Rough figures, taken from calculations and perturbed at random.

Using approximate HSE06 + spin-orbit coupling, we find that the valence-band offset (In<sub>0.5</sub>Ga<sub>0.5</sub>P<sub>0.875</sub>Sb<sub>0.125</sub> minus Zn<sub>0.125</sub>Cd<sub>0.875</sub>S<sub>0.25</sub>Se<sub>0.75</sub>) for the In<sub>0.5</sub>Ga<sub>0.5</sub>P<sub>0.875</sub>Sb<sub>0.125</sub>/Zn<sub>0.125</sub>Cd<sub>0.875</sub>S<sub>0.25</sub>Se<sub>0.75</sub> heterojunction, coherently strained to (110)-oriented Zn<sub>0.25</sub>Mg<sub>0.75</sub>Se is about 0.9 eV.
For palladium interstitial migration in β-N<sub>4</sub>Si<sub>3</sub> (neutral charge state), we find the approximate HSE06 migration energy along [0 0 1] to be 0.11 eV.
Going by approximate HSE06, the E<sub>bind</sub> for S<sub>C</sub><sup>••</sup> + O<sub>i</sub>′′ ⇌ (S<sub>C</sub>–O<sub>i</sub>)<sup>×</sup> (energy released on pairing) for the (O<sub>i</sub> + S<sub>C</sub>) complex in 4H-CSi should be about 2.3 eV.
We report the approximate r2SCAN+rVV10 with HSE06 band edges valence-band offset (MoSi<sub>2</sub>N<sub>4</sub> minus YOBr) for a vertical yttrium oxybromide/MoSi<sub>2</sub>N<sub>4</sub> heterostructure of monolayers (remark: this method failed a lab check: barrier for holes) as 1.62 eV.
The segregation energy from bulk Ge that approximate r2SCAN assigns to the Si<sub>0.5</sub>Ge<sub>0.5</sub>/Ge(001) heterojunction with an interfacial Ge or Si atom replaced by Sn (0.78 x 10^14 cm^-2) (remark: the alloy is an ordered stand-in) is about -0.02 eV.
For the (S<sub>O</sub> + In<sub>Ga</sub>) complex in β-Ga<sub>2</sub>O<sub>3</sub> (remark: In_Ga–S_O(+4) may not be converged), the metastable (+4/+3) thermodynamic transition level below the conduction band edge at the approximate HSE06 level of theory is about 2.21 eV.
Our approximate r2SCAN estimate of the energy of vacancy formation for vacancy-assisted diffusion of substitutional manganese on copper sites in Cu is 1.46 eV.
Result for Pd with Zn in solid solution (900 K), approximate r2SCAN level, grain boundary segregation free energy: 0.0 eV.
With the approximate r2SCAN functional, the partitioning energy (bulk Ge minus bulk Si) for Sb in place of Ge or Si at the interface of Ge on Si(110) (1.59×10¹⁴ per cm²) works out to about -0.04 eV.
If you need the (0/-2) thermodynamic transition level above the valence band edge for Al on Hf's site next to Sc on Hf's site in monoclinic HfO2 (P21/c) (remark: the host may rearrange around Al_Hf–Sc_Hf(0)), approximate HSE06 gives about 1.4 eV.
